Rough figures, taken from calculations and perturbed at random.

Turning to the (Mg_Al + V_Al) complex in rhombohedral perovskite lanthanum aluminium oxide (remark: the host may rearrange around Mg_Al–v_Al(0)), the approximate DFT-r2SCAN metastable (1+/0) CTL above the VBM amounts to about -0.16 eV.
The approximate DFT-r2SCAN minimum energy found with respect to the nearest pair for charge 0 and defect–defect distance 4.4 Å for the (Ca_Ga + Cl_O) complex in β-gallium sesquioxide (C2/m, no. 12) is 0.32 eV.
According to approximate DFT-HSE06, the metastable (0/1-) CTL below the CBM for the (Ti_Hf + V_Hf) complex in hafnon (hafnium(IV) silicate) equals about 5.5 eV.
Modelling 1L-Bi2Te2Se/1L-antimonene (remark: unreliable, as it has next to no gap; this method failed a lab check: barrier for holes) with approximate r2SCAN+rVV10 with HSE06 band edges, one finds that the valence band offset Ev(antimonene) − Ev(Bi2Te2Se) is 0.73 eV.
The electron SBH shift for Sb_Si at the a-Pt0.50Si0.50/Si contact (plane 5, site 1, 4 Si neighbours, sample 1), according to approximate HSE06+SOC, is -1.6 eV.
Note that the approximate HSE06+SOC conduction band offset Ec(In0.25Ga0.75P) − Ec(In0.5Al0.5P) for the junction between Al0.5In0.5P and Ga0.75In0.25P, pseudomorphic on GaAs(110) is -0.06 eV.
We report the approximate r2SCAN+rVV10 with HSE06 band edges hole injection barrier for Im-3m Na(110) on Pmc21 InGaN2(110) [wurtzite (10-10)] (remark: this method failed a lab check: a barrier's change between two metals on one substrate) as about 2.03 eV.
Approximate DFT-r2SCAN energy barrier for three-dimensional migration for N_i diffusion in indium monophosphide (q=0, unpaired electrons: 1) (remark: In r2SCAN, at the highest saddle, a mostly filled level lies 0.20 eV above the host's conduction edge, so with that method's gap the defect may not hold this charge there): 1.43 eV.
The approximate DFT-HSE06 data give the association energy (positive if bound) for neutral defects for the (Ba_Hf + Sn_Hf) complex in monoclinic hafnium(IV) oxide (remark: the host may rearrange around Ba_Hf–Sn_Hf(0); the host may rearrange around Ba_Hf(0)) as 0.8 eV.
Note on C for Si in plane 4 (site 1, with 2 Ge and 2 Si as neighbours) at a contact of amorphous Ti0.62(Si,Ge)0.38 on Si0.5Ge0.5, sample 1: electron SBH shift with approximate r2SCAN (Ansatz, on VASP's structure) is about 0.0 eV.
The predicted bulk-to-site segregation energy for substitutional Sn on Si site 1 (3 Ti, 2 Ge and 1 Si neighbors) in plane 1 of the amorphous Ti0.62(Si,Ge)0.38/Si0.5Ge0.5 interface (sample 3), using approximate r2SCAN (VASP, relaxed, force limit: 0.1, k points: 4, spin orbit: False), is -0.47 eV.
Modelling 1L-ZrNI/1L-MoSi2N4 with approximate r2SCAN+rVV10 with HSE06 band edges, one finds that the conduction band offset Ec(ZrNI) − Ec(MoSi2N4) is -0.46 eV.
The approximate DFT-r2SCAN number for the segregation energy E_seg from the Si0.75Ge0.25 interior of the Si-on-Si0.75Ge0.25(001) heterojunction with In incorporated on an interfacial Ge or Si lattice site (impurity sheet density 0.83×10¹⁴ cm⁻²) (remark: the alloy is an ordered stand-in) is 0.05 eV.
The table lists the approximate PBE0 (1-/4-) CTL above the VBM for the (Zn_In + V_In) complex in bixbyite diindium trioxide (remark: Zn_In–v_In(-4) may not be converged) as 3.1 eV.
We report the approximate DFT-HSE06 highest solute-jump saddle-point energy Esp for Sn migration by the vacancy mechanism in SiC (P63mc, 4H, on Si's site, paired with a vacancy of Si, charge -2, unpaired electrons: 2) as about 1.5 eV.
Method: approximate r2SCAN with hybrid band edges; property: valence band offset Ev(SiGe) − Ev(Hf0.6Zr0.4O2); structure: a film of a-Hf0.6Zr0.4O2 on SiGe (remark: a learned potential made the glass; this method failed its lab check); value: about 3.10 eV.
Within approximate DFT-HSE06, the (2-/4-) CTL above the VBM for the (Sr_Hf + V_O) complex in o-hafnium(IV) oxide (Pca21, no. 29) comes to about 5.50 eV.
Entry for Sn incorporated on Al or Ga sites at the Al0.5Ga0.5As/GaAs(001) heterojunction interface (impurity sheet density 0.78×10¹⁴ cm⁻²): approximate DFT-r2SCAN segregation energy E_seg from the Al0.5Ga0.5As interior = about 0.07 eV.
